Properties predicted by machine learning for known or invented materials

ML-r²SCANh predicts that PbMg8Cd3Se12 (space group C2/m) has a heat of formation of -1.23 eV atom⁻¹.
ML-r²SCAN+rVV10 gives W3S7 (space group No. 72) a heat of formation of -0.66 eV atom⁻¹.
ML-r²SCAN+U gives BaGeCo4O7 (space group P-3m1) a heat of formation of -1.71 eV atom⁻¹.
ML-r²SCAN+rVV10 gives C6H18O8P2Zn (space group No. 15) a heat of formation of -0.82 eV atom⁻¹.